Compound	Symmetry	Functional	Result
ZnAs2	#15	ML-r2SCAN	hole eff. mass 0.34 m0
WMgO4	#30	ML-r2SCAN	hole eff. mass 3.21 m0
CoNbP2O10H2	#2	ML-r2SCAN+U	hole eff. mass 7.4 m0
La4SbO4I	Cmmm	ML-r2SCAN	hole eff. mass 0.61 m0
Pd6CdMg4S14	#143	ML-r2SCAN+rVV10	hole eff. mass 2.69 m0
Bi6AlMg4AsS13	#25	ML-r2SCAN, averaged at 300 K, over all directions	avg. mh* 0.51 m0
HoO2H2Cl	#11	ML-r2SCAN+rVV10	hole eff. mass 1.59 m0
Rb3LaB2O6	#164	ML-r2SCAN	hole eff. mass 2.55 m0
Cu2AlCl7	C2/c	ML-r2SCAN	hole eff. mass 11.0 m0
Sc3LiRbKS6	#149	ML-r2SCAN	hole eff. mass 0.85 m0
InO2H2Cl	#11	ML-r2SCAN+rVV10	hole eff. mass 2.28 m0
Sc9Np3As4Se24	#10	ML-r2SCAN+rVV10	hole eff. mass 2.64 m0
ZnAg2GeTe2S2	#5	ML-r2SCAN	hole eff. mass 0.64 m0
Y2SiO4S	#57	ML-r2SCAN	hole eff. mass 1.19 m0
Cs2CdHgAs2	C2/m	ML-r2SCAN+rVV10	hole eff. mass 0.61 m0
Fr2Ga2Sb2O7	P321	ML-r2SCAN	hole eff. mass 5.6 m0